Machine-learning estimates, not calculations

Task: estimate the surrogate r²SCAN+rVV10 result for tetragonal In (101)/orthorhombic TaB (010).
Answer: work of separation W_sep 3.2 J m⁻²

Q: What does surrogate r²SCAN+rVV10 give for cubic LaH₂ (111)/W (111) [Pm-3n]?
A: The work of separation W_sep is 3.2 J m⁻².

Task: estimate the surrogate r²SCAN+rVV10 result for Ti (0001) on a Si-terminated V₃Si (111) (A15 type) substrate (remark: this method has passed no lab check, and failed one on pairs that react).
Answer: work of separation W_sep 4.4 J m⁻²

Q: What does surrogate r²SCAN+rVV10 give for Ni(001) on V2C(111) (ζ-Fe2N structure) (remark: this method has passed no lab check, and failed one on pairs that react)?
A: The work of separation W_sep is 4.1 J m⁻².

Task: estimate the surrogate r²SCAN+rVV10 result for cubic Mo₃Si (100)/orthorhombic ScGe₂ (010).
Answer: work of separation W_sep 3.6 J m⁻²

Q: What does surrogate r²SCAN+rVV10 give for cubic NbO (100)/orthorhombic CaCl₂ (100) (remark: this method failed a lab check: work of separation)?
A: The work of separation W_sep is 0.8 J m⁻².

Q: What does surrogate r²SCAN+rVV10 give for Au (001) on a BaO (110) (rock salt type) substrate (remark: this method failed a lab check: a work of adhesion's change between two substrates)?
A: The work of separation W_sep is 1 J m⁻².

Q: What does surrogate r²SCAN+rVV10 give for I4/mcm Zr2Ni(110) on P63/mmc ZrNi3(0001)?
A: The work of separation W_sep is 4.6 J m⁻².